Approximate values from a learned model for materials that may not exist:

At the ML-r2SCAN level, AlPdGe (P-62m) shows an interband ε2 (0.5 eV) of 47. At the ML-r2SCAN level, Pd2Zn (Pnma) shows an interband ε2 (0.5 eV) of 48.